Estimated by a model fitted to DFT

Ga on Zr's site next to Se on O's site in monoclinic ZrO2 (P21/c) was studied in ML-predicted HSE06 (remark: shallow levels aren't counted), where its +3/+1 ionization level above the VBM equals 1.28 eV.

One La atom in place of a host Hf atom paired with the Ni_Hf substitutional defect at nearest-neighbour distance in monoclinic HfO2 was studied in estimated HSE06 (remark: shallow levels aren't counted), where its +1/0 ionization level above the VBM equals 0.42 eV.